Estimates, from a fitted model

For each compound: ML-estimated band gap energy [eV]; ML-estimated enthalpy of formation from the elements [eV/at.]; ML-estimated linear thermal expansion coefficient [×10⁻⁶ K⁻¹]
HoP2BiO8 = 4.45 -2.66 8
CdAg<sub>2</sub>Te<sub>4</sub>Ge = 0.73 -0.19 7.1
Ba<sub>3</sub>Al<sub>2</sub>(PS<sub>4</sub>)<sub>4</sub> (No. 14) = 3.61 -1.18 14
Mg<sub>0.8</sub>Ti<sub>1.2</sub>N<sub>2</sub> = 1.89 -1.60 10
Cs3La(AsS4)2 = 2.54 -1.13 25
Cu<sub>2</sub>PbO<sub>4</sub> = 1.17 -0.84 10
(CH4)2PdI4 = 1.87 -0.23 29
KLiO = 4.05 -1.64 27
MgZr<sub>2</sub>(PO<sub>5</sub>)<sub>2</sub> = 5.79 -3.22 4.4
Eu<sub>3</sub>Al<sub>2</sub>P<sub>4</sub> = 0.86 -1.27 11
Cd<sub>0.97</sub>Tb<sub>0.03</sub>Al<sub>12</sub>O<sub>19</sub> = 6.95 -3.34 5.9
CsC<sub>4</sub>O<sub>2</sub>Ta<sub>2</sub>H<sub>3</sub>Cr = 1.47 -0.79 14
Y<sub>5</sub>V<sub>3</sub>O<sub>7</sub>S<sub>6</sub> = 0.76 -2.72 11
ZnPHO<sub>3</sub> (No. 148) = 5.89 -1.86 13
DyTe2Ag (P-421m, no. 113) = 1.20 -1.02 14
CeDy0.96Y0.04S3 = 1.30 -2.38 13